Estimated by a model fitted to DFT

| Crystal | Method | Work of separation [J/m²] |
|---|---|---|
| NbC (100) [Fm3̄m] grown on Bi₂Ru₂O₇ (100) [Fd3̄m] | ML-r2SCAN+rVV10 | 1.69 |